Predictions of a model fitted to DFT (not first-principles results):

crystal, space group, system, functional, migration barrier [eV]
ZnLu2O4, Cmcm, "O migration by the vacancy mechanism, charge: -2, path: the easiest", ML-r²SCAN on a learned potential's paths, 0.99